Approximate values from a learned model for real and hypothetical materials (not first-principles results)

When a Ga-on-Al antisite defect in AlGaMn3Se6 (space group R3) is calculated with ML-r2SCAN with HSE06 band edges (remark: further charges may be stable), the (+1/0) CTL above the VBM is 0.06 eV.
When substitutional Al on the Mg site in WMg3O6 (space group R-3) is calculated with ML-r2SCAN with HSE06 band edges (remark: further charges may be stable), the (+1/0) CTL above the VBM is 3.81 eV.
When Se on P's site in Sr3P14 (space group P21/c) is calculated with ML-r2SCAN with HSE06 band edges (remark: further charges may be stable), the (+1/0) CTL above the VBM is 1.61 eV.
When substitutional N on the S site in GeSiS4 (space group I-4) is calculated with ML-r2SCAN with HSE06 band edges (remark: further charges may be stable), the (+1/0) CTL above the VBM is 0.41 eV.
We ran ML-HSE06 hybrid DFT on a N interstitial in WInN3 (space group C2/c) (remark: further charges may be stable) and found that its (+1/0) CTL above the VBM is 1.42 eV.
When a Cu interstitial in GaLiTeS (space group Pna21) is calculated with ML-r2SCAN+rVV10 with HSE06 band edges (remark: further charges may be stable), the (+1/0) CTL above the VBM is 2.36 eV.
We ran ML-r2SCAN+rVV10 with HSE06 band edges on substitutional In on the Cd site in SnCdAg2SeS3 (space group Cm) (remark: further charges may be stable) and found that its (+1/0) CTL above the VBM is 1.09 eV.
When substitutional Si on the Ga site in GaN (space group P63mc) is calculated with ML-HSE06 hybrid DFT (remark: further charges may be stable), the (+1/0) CTL above the VBM is 3.19 eV.
We ran ML-DD-RSH-CAM on a N-on-F antisite defect in Mg2NF (space group I41/amd) (remark: further charges may be stable) and found that its (+1/0) CTL above the VBM is 1.00 eV.
When substitutional P on the Si site in Cd2Si7O16 (space group P-4b2) is calculated with ML-HSE06 hybrid DFT (remark: further charges may be stable), the (+1/0) CTL above the VBM is 4.93 eV.
When substitutional Si on the Ga site in GaInBaF6 (space group P3m1) is calculated with ML-HSE06 hybrid DFT (remark: further charges may be stable), the (+1/0) CTL above the VBM is 4.03 eV.
We ran ML-r2SCAN+rVV10 with HSE06 band edges on substitutional In on the Cd site in SnCdAg2S4 (space group Pc) (remark: further charges may be stable) and found that its (+1/0) CTL above the VBM is 1.56 eV.
We ran ML-HSE06 hybrid DFT on substitutional Li on the Ca site in Ca6SeS5 (space group C2/m) (remark: further charges may be stable) and found that its (+1/0) CTL above the VBM is 0.12 eV.
When a P vacancy in Sr3BO3P (space group P63/mmc) is calculated with ML-DD-RSH-CAM (remark: further charges may be stable), the (+1/0) CTL above the VBM is 3.10 eV.
We ran ML-DD-RSH-CAM on Ga on Cd's site in MgCd3Se4 (space group P-43m) (remark: further charges may be stable) and found that its (+1/0) CTL above the VBM is 2.66 eV.
We ran ML-r2SCAN+rVV10 with HSE06 band edges on As on S's site in Ac2La3B2As3S15 (space group P-3m1) (remark: further charges may be stable) and found that its (+1/0) CTL above the VBM is 0.81 eV.
When Li vacancy in LiIn2PSe2 (space group I-4m2) is calculated with ML-DD-RSH-CAM (remark: further charges may be stable), the (+1/0) CTL above the VBM is 0.31 eV.
When a Ge-on-Ag antisite defect in CdAg2GeS4 (space group I-42m) is calculated with ML-HSE06 hybrid DFT (remark: further charges may be stable), the (+1/0) CTL above the VBM is 1.53 eV.
When an O vacancy in Bi2Mg2O5 (space group P21/m) is calculated with ML-r2SCAN with HSE06 band edges (remark: further charges may be stable), the (+1/0) CTL above the VBM is 2.03 eV.
We ran ML-r2SCAN with HSE06 band edges on Sn on In's site in Mg2InSbN4 (space group Pmn21) (remark: further charges may be stable) and found that its (+1/0) CTL above the VBM is 2.22 eV.
When a Ge interstitial in olivine-type Ca2GeS4 is calculated with ML-r2SCAN with HSE06 band edges (remark: further charges may be stable), the (+1/0) CTL above the VBM is 1.88 eV.
We ran ML-HSE06 hybrid DFT on Al on Zn's site in NaZnP (space group P4/nmm) (remark: further charges may be stable) and found that its (+1/0) CTL above the VBM is 1.80 eV.
We ran ML-DD-RSH-CAM on a Li interstitial in ZrLi11Sb5 (space group Cm) (remark: further charges may be stable) and found that its (+1/0) CTL above the VBM is 0.75 eV.
We ran ML-r2SCAN+rVV10 with HSE06 band edges on a Bi vacancy in Bi8Mg2La3Li9Sr (space group P21) (remark: further charges may be stable) and found that its (+1/0) CTL above the VBM is 0.61 eV.